Surrogate-model predictions

1. Hf(0001) on a MoO2(100) substrate: ML-predicted r2SCAN+rVV10 (remark: this method has passed no lab check, and failed one on pairs that react) work of separation (WoS) 3.8 J/m^2